Approximate values from a learned model for real and hypothetical materials (not calculations)

When Fe3V4Hf2N8 [I4/mcm] is calculated with ML-r2SCAN, the imaginary part of the dielectric constant due to interband transitions at 1.5 eV is 18.

When Sr4HfMgNi5Sn [P4/mmm] is calculated with ML-r2SCAN, the imaginary part of the dielectric constant due to interband transitions at 1.5 eV is 18.

When Co2TlSc3Se2N3 [P-6m2] is calculated with ML-r2SCAN+rVV10, the imaginary part of the dielectric constant due to interband transitions at 1.5 eV is 8.

We ran ML-r2SCAN on Al3NiSc2 [P63/mmc] and found that its imaginary part of the dielectric constant due to interband transitions at 1.5 eV is 23.

We ran ML-r2SCAN on MgY6Ca2 [P-3m1] and found that its imaginary part of the dielectric constant due to interband transitions at 1.5 eV is 20.

We ran ML-r2SCAN on Zr2AgPd6 [Fmmm] and found that its imaginary part of the dielectric constant due to interband transitions at 1.5 eV is 20.

We ran ML-r2SCAN on Ga3FeSc4 [P4/mmm] and found that its imaginary part of the dielectric constant due to interband transitions at 1.5 eV is 26.

We ran ML-r2SCAN on Y4As7Sb6 [Im-3m] and found that its imaginary part of the dielectric constant due to interband transitions at 1.5 eV is 29.

We ran ML-r2SCAN on Ta5Nb2W [Pbam] and found that its imaginary part of the dielectric constant due to interband transitions at 1.5 eV is 12.

We ran ML-r2SCAN on Nb2P [I4/mmm] and found that its imaginary part of the dielectric constant due to interband transitions at 1.5 eV is 31.

When MgCa2Si9 [P4/mmm] is calculated with ML-r2SCAN, the imaginary part of the dielectric constant due to interband transitions at 1.5 eV is 26.

We ran ML-r2SCAN on Gd3V2N6 [Cm] and found that its imaginary part of the dielectric constant due to interband transitions at 1.5 eV is 3.7.

We ran ML-r2SCAN on Zn3Ge2Sb2 [C2/m] and found that its imaginary part of the dielectric constant due to interband transitions at 1.5 eV is 23.

When GaIr3 [P-6m2] is calculated with ML-r2SCAN, the imaginary part of the dielectric constant due to interband transitions at 1.5 eV is 35.

We ran ML-r2SCAN on AlAg5Ca6 [Immm] and found that its imaginary part of the dielectric constant due to interband transitions at 1.5 eV is 5.3.

When Ru2Ni5CoTa4 [P4/n] is calculated with ML-r2SCAN, the imaginary part of the dielectric constant due to interband transitions at 1.5 eV is 34.

We ran ML-r2SCAN on LaY2InCu6Pt2 [P-43m] and found that its imaginary part of the dielectric constant due to interband transitions at 1.5 eV is 19.

When AgNi12Y3 [P4/mmm] is calculated with ML-r2SCAN, the imaginary part of the dielectric constant due to interband transitions at 1.5 eV is 31.

When AuPdMgY [F-43m] is calculated with ML-r2SCAN, the imaginary part of the dielectric constant due to interband transitions at 1.5 eV is 5.1.

When Sn2CoPr [P21/m] is calculated with ML-r2SCAN, the imaginary part of the dielectric constant due to interband transitions at 1.5 eV is 20.

When IrAg16In2Mg5 [C2/m] is calculated with ML-r2SCAN, the imaginary part of the dielectric constant due to interband transitions at 1.5 eV is 16.

When AcPt2Zn4 [P42/mnm] is calculated with ML-r2SCAN, the imaginary part of the dielectric constant due to interband transitions at 1.5 eV is 22.

We ran ML-r2SCAN+rVV10 on NiRhBa6 [C2/m] and found that its imaginary part of the dielectric constant due to interband transitions at 1.5 eV is 15.

We ran ML-r2SCAN on AgZn2SrSb2 [P-3m1] and found that its imaginary part of the dielectric constant due to interband transitions at 1.5 eV is 10.

We ran ML-r2SCAN on InEu2N [Cmcm] and found that its imaginary part of the dielectric constant due to interband transitions at 1.5 eV is 11.

We ran ML-r2SCAN+rVV10 on Nd3MnN5 [P63/mcm] and found that its imaginary part of the dielectric constant due to interband transitions at 1.5 eV is 4.5.

We ran ML-r2SCAN on Co3Zr2 [Fdd2] and found that its imaginary part of the dielectric constant due to interband transitions at 1.5 eV is 39.

We ran ML-r2SCAN on Y3MgNi8 [R3m] and found that its imaginary part of the dielectric constant due to interband transitions at 1.5 eV is 31.

When Ag2Sb2Pd13Pt4 [P3m1] is calculated with ML-r2SCAN, the imaginary part of the dielectric constant due to interband transitions at 1.5 eV is 29.

When In9Cu3Si [P63/mmc] is calculated with ML-r2SCAN, the imaginary part of the dielectric constant due to interband transitions at 1.5 eV is 43.

We ran ML-r2SCAN on InFeRuTi [F-43m] and found that its imaginary part of the dielectric constant due to interband transitions at 1.5 eV is 27.

We ran ML-r2SCAN on Zr2As [P-62m] and found that its imaginary part of the dielectric constant due to interband transitions at 1.5 eV is 36.